Neural-network predictions for real and hypothetical materials (not calculations).

| compound | theory | remark | electron barrier [eV] |
|---|---|---|---|
| ZnTe (110)/V$_{2}$AlC interface | ML-r²SCAN with HSE06 band edges | this method failed a lab check | 0.93 |
| LuSi on AlN(0001) | ML-r²SCAN with HSE06 band edges | this method failed a lab check | 2.17 |
| β-Ga$_{2}$O$_{3}$ (100)/Ta$_{2}$Ni interface | ML-r²SCAN with HSE06 band edges | this method failed a lab check | 0.19 |
| 4H-SiC (0001)/PtSb interface | ML-r²SCAN with HSE06 band edges | this method failed a lab check | 1.59 |
| TaCr2 on Ga2AsSb(110) | ML-r²SCAN with HSE06 band edges | this method failed a lab check | 0.10 |
| BAs (001)/ZrCr$_{2}$ interface | ML-r²SCAN with HSE06 band edges | this method failed a lab check | 1.00 |
| V3B2 on diamond(110) | ML-r²SCAN with HSE06 band edges | this method failed a lab check | 4.22 |
| ZrN on Si(110), with segregated Se | ML-r²SCAN with HSE06 band edges | this method failed a lab check | 0.37 |
| InGaAs$_{2}$ (001)/PdGa$_{5}$ interface | ML-r²SCAN with HSE06 band edges | this method failed a lab check | 0.01 |
| Mo8P5 on InAlP2(110) | ML-r²SCAN with HSE06 band edges | this method failed a lab check | 1.01 |
| Ge (110)/NbCr$_{2}$ interface | ML-r²SCAN with HSE06 band edges | this method failed a lab check | 0.52 |
| AlN (0001)/OsO$_{2}$ interface | ML-r²SCAN with HSE06 band edges | this method failed a lab check | 3.79 |
| O-terminated diamond (100)/YB$_{2}$ interface | ML-r²SCAN with HSE06 band edges | this method failed a lab check | 3.65 |
| Si (110)/Nb$_{3}$Ir interface | ML-r²SCAN with HSE06 band edges | this method failed a lab check | 0.45 |
| Si (111)/Lu$_{5}$Si$_{3}$ interface, with In segregation | ML-r²SCAN with HSE06 band edges | this method failed a lab check | 0.31 |
| Si (110)/TiAl$_{2}$ interface | ML-r²SCAN with HSE06 band edges | this method failed a lab check | 0.32 |